At the ML-DFT (r2SCAN) level, (Al<sub>2</sub>O<sub>3</sub>)<sub>0.77</sub>(SrO)<sub>0.23</sub> glass (remark: a learned potential made the glass) shows a static dielectric constant of 8.9.

At the ML-DFT (r2SCAN) level, (SiO<sub>2</sub>)<sub>0.559</sub>(GeO<sub>2</sub>)<sub>0.258</sub>(Al<sub>2</sub>O<sub>3</sub>)<sub>0.075</sub>(ZrO<sub>2</sub>)<sub>0.108</sub> glass (remark: a learned potential made the glass) shows a static dielectric constant of 5.47.